Estimated by a model fitted to DFT

We ran estimated r²SCAN+rVV10 on a film of Li(110) on Ga-terminated Ti2GaC(0001) (remark: this method has passed no lab check, and failed one on pairs that react) and found that its interface separation energy is 2.04 J m⁻².

We ran estimated r²SCAN+rVV10 on TaRu(110)/Ag2O3(010) (remark: this method failed a lab check: work of separation) and found that its work of separation per unit area is 8.28 J m⁻².

When Pnma NiGe(011) on P-3m1 Rb2PtC2(10-10) is calculated with estimated r²SCAN+rVV10 (remark: this method failed a lab check: work of separation), the work of separation per unit area is 0.7 J m⁻².

We ran estimated r²SCAN+rVV10 on PtGe(101)/MnGa(001) and found that its work of separation per unit area is 3.29 J m⁻².

We ran estimated r²SCAN+rVV10 on Ca(100)/hexagonal Co(0001) and found that its work of separation per unit area is 2.54 J m⁻².

When P63/mmc Mg(10-11) on Fm-3m PbSe(110) is calculated with estimated r²SCAN+rVV10 (remark: this method failed a lab check: work of separation), the work of separation per unit area is 0.9 J m⁻².

When P-3m1 HfTe2(0001) on Pm-3m YZn(110) is calculated with estimated r²SCAN+rVV10, the work of separation per unit area is 1.32 J m⁻².

When I41/amd Sn(101) on Fm-3m CaO(100) is calculated with estimated r²SCAN+rVV10 (remark: this method failed a lab check: work of separation), the work of separation per unit area is 0.6 J m⁻².

We ran estimated r²SCAN+rVV10 on R-3m LaCuO2(11-20) on P-3m1 BaMg2P2(0001) and found that its work of separation per unit area is 0.93 J m⁻².

When Immm Nb3B4(101) on Fm-3m Ir(100) is calculated with estimated r²SCAN+rVV10, the work of separation per unit area is 5.81 J m⁻².

We ran estimated r²SCAN+rVV10 on R-3m PtCoO2(01-12) on P6/mmm TaB2(10-11) and found that its work of separation per unit area is 2.32 J m⁻².

When Cmcm ZrTe5(010) on P4/mmm CuAu(110) is calculated with estimated r²SCAN+rVV10, the work of separation per unit area is 0.86 J m⁻².